Surrogate-model predictions

When Cr$_3$C$_2$(001) [Pnma] on a Ni$_3$C(11$\bar{2}$3) [R$\bar{3}$c] substrate is calculated with ML-estimated r²SCAN+rVV10, the work of separation is 4.91 J/m².
We ran ML-estimated r²SCAN+rVV10 on MgB$_2$(10$\bar{1}$1) [P6/mmm] on a SrCl$_2$(111) [Fm$\bar{3}$m] substrate (remark: this method failed a lab check: work of separation) and found that its work of separation is 0.48 J/m².
When TaTe$_2$(20$\bar{1}$) [C2/m] on an Ag$_3$Sn(001) [Pmmn] substrate is calculated with ML-estimated r²SCAN+rVV10, the work of separation is 0.72 J/m².
When Ta$_5$Si$_3$(211) [I4/mcm] on a ScS(100) [Fm$\bar{3}$m] substrate is calculated with ML-estimated r²SCAN+rVV10, the work of separation is 1.68 J/m².
When SrRuO$_3$(010) [Pnma] on an ErMg(110) [Pm$\bar{3}$m] substrate is calculated with ML-estimated r²SCAN+rVV10, the work of separation is 4.82 J/m².
When NaInS$_2$(10$\bar{1}$1) [R$\bar{3}$m] on a CaCd$_2$As$_2$(0001) [P$\bar{3}$m1] substrate is calculated with ML-estimated r²SCAN+rVV10, the work of separation is 0.55 J/m².
We ran ML-estimated r²SCAN+rVV10 on TiAl$_3$(101) [I4/mmm] on a CoAl(110) [Pm$\bar{3}$m] substrate and found that its work of separation is 3.63 J/m².
When Pnma Cr3C2(001) on R-3m NaTmS2(10-14) is calculated with ML-estimated r²SCAN+rVV10 (remark: this method failed a lab check: work of separation), the work of separation is 1.8 J/m².
We ran ML-estimated r²SCAN+rVV10 on Hf$_2$N$_2$S(0001) [P$\bar{3}$m1] on a PbS(111) [Fm$\bar{3}$m] substrate and found that its work of separation is 0.41 J/m².
We ran ML-estimated r²SCAN+rVV10 on HfN(100) [Fm$\bar{3}$m] on a Ti$_2$O(10$\bar{1}$0) [P$\bar{3}$m1] substrate and found that its work of separation is 2.97 J/m².
We ran ML-estimated r²SCAN+rVV10 on RuO$_2$(110) [P4$_2$/mnm] on a ScNi$_2$(110) [Fd$\bar{3}$m] substrate and found that its work of separation is 4.26 J/m².
When ThTe(110) [Pm$\bar{3}$m] on an YbIn(111) [Pm$\bar{3}$m] substrate is calculated with ML-estimated r²SCAN+rVV10, the work of separation is 1.53 J/m².
When PtSi(100) [Pnma] on a Ni$_3$S$_2$(10$\bar{1}$1) [R32] substrate is calculated with ML-estimated r²SCAN+rVV10, the work of separation is 1.65 J/m².
When YRh$_2$(100) [Fd$\bar{3}$m] on a LuMg(100) [Pm$\bar{3}$m] substrate is calculated with ML-estimated r²SCAN+rVV10, the work of separation is 4.09 J/m².
When R-3m B6P(01-12) on Pnma LaYO3(110) is calculated with ML-estimated r²SCAN+rVV10, the work of separation is 1.81 J/m².
When LaRu$_2$(111) [Fd$\bar{3}$m] on a NaI(100) [Fm$\bar{3}$m] substrate is calculated with ML-estimated r²SCAN+rVV10 (remark: this method failed a lab check: work of separation), the work of separation is 0.64 J/m².
When MoS$_2$(0001) [R3m] on a Bi$_2$Se$_3$O$_{10}$(100) [C2/c] substrate is calculated with ML-estimated r²SCAN+rVV10, the work of separation is 0.22 J/m².
We ran ML-estimated r²SCAN+rVV10 on NiMnSb(111) [F$\bar{4}$3m] on a Ti$_3$InN(100) [Pm$\bar{3}$m] substrate and found that its work of separation is 3.09 J/m².
When Ba$_3$SnO(100) [Pm$\bar{3}$m] on a ZrOS(110) [P2$_1$3] substrate is calculated with ML-estimated r²SCAN+rVV10 (remark: this method failed a lab check: work of separation), the work of separation is 1.52 J/m².
When TaMoN(001) [P4/nmm] on a SrCuAs(0001) [P6$_3$/mmc] substrate is calculated with ML-estimated r²SCAN+rVV10 (remark: this method failed a lab check: work of separation), the work of separation is 0.72 J/m².
When TiSi$_2$(021) [Cmcm] on a PdCu$_3$(110) [Pm$\bar{3}$m] substrate is calculated with ML-estimated r²SCAN+rVV10, the work of separation is 3.49 J/m².
We ran ML-estimated r²SCAN+rVV10 on Gd$_2$BiO$_2$(101) [I4/mmm] on a MoO$_2$(101) [P4$_2$/mnm] substrate and found that its work of separation is 2.38 J/m².
We ran ML-estimated r²SCAN+rVV10 on P4/mmm MnPt(001) on R-3m PtTe(0001) and found that its work of separation is 1.91 J/m².
We ran ML-estimated r²SCAN+rVV10 on LuMg(110) [Pm$\bar{3}$m] on a Nb$_5$Si$_3$(100) [I4/mcm] substrate and found that its work of separation is 2.9 J/m².